Estimates for ideal, clean interfaces

| crystal | method | remark | result |
|---|---|---|---|
| film of Ni3N(11-21) [P6_322] on TaN(100) [Fm-3m] | ML-r2SCAN+rVV10 | - | separation work 3.3 J m-2 |
| film of Ta2Se(001) [P4/nmm] on SrMg(100) [Pm-3m] | ML-r2SCAN+rVV10 | - | separation work 1.06 J m-2 |
| I4/mmm Ba2SnO4(001) on Fm-3m NdN(100) | ML-r2SCAN+rVV10 | - | separation work 0.69 J m-2 |
| Fm-3m VH2(111) on Cmmm BiTi8O7(010) | ML-r2SCAN+rVV10 | - | separation work 1.88 J m-2 |
| Pm-3n Nb3Au(111) on P-3m1 SrZn2P2(0001) | ML-r2SCAN+rVV10 | this method failed a lab check: work of separation | separation work 2.91 J m-2 |
| film of RuAl(100) [Pm-3m] on Ti5Si4(001) [P4_12_12] | ML-r2SCAN+rVV10 | - | separation work 6.33 J m-2 |
| P4/nmm Ta2Se(001) on F-43m BP(110) | ML-r2SCAN+rVV10 | this method failed a lab check: work of separation | separation work 0.37 J m-2 |
| film of TaAs2(10-1) [C2/m] on PmPo(100) [Fm-3m] | ML-r2SCAN+rVV10 | - | separation work 1.28 J m-2 |
| film of TiIr3(111) [Pm-3m] on SrMg2N2(0001) [P-3m1] | ML-r2SCAN+rVV10 | this method failed a lab check: work of separation | separation work 1.92 J m-2 |
| film of W(110) [Im-3m] on RhTe(10-10) [P6_3/mmc] | ML-r2SCAN+rVV10 | - | separation work 3.41 J m-2 |
| Fm-3m Co(100) on Fm-3m PbSe(100) | ML-r2SCAN+rVV10 | this method failed a lab check: work of separation | separation work 1.68 J m-2 |
| Im-3m Nb(110) on P-3m1 MgBr2(0001) | ML-r2SCAN+rVV10 | this method failed a lab check: work of separation | separation work 0.31 J m-2 |
| film of As(0001) [R-3m] on Hf(10-11) [P6_3/mmc] | ML-r2SCAN+rVV10 | - | separation work 2.63 J m-2 |
| film of Pt2Ge(10-10) [P-62m] on CoPt(001) [P4/mmm] | ML-r2SCAN+rVV10 | - | separation work 3.93 J m-2 |
| Rh(001)/TiSi(001) stack | ML-r2SCAN+rVV10 | this method has passed no lab check, and failed one on pairs that react | ideal work of separation (W_sep) 4.81 J m-2 |
| film of ZrPtGe(001) [Pnma] on CoGa3(100) [P4_2/mnm] | ML-r2SCAN+rVV10 | - | separation work 2.78 J m-2 |